formula; symmetry; method; largest site-resolved magnetic moment [μ_B]
CaNi3Ge2; P6mm; ML-r2SCAN meta-GGA; 0.231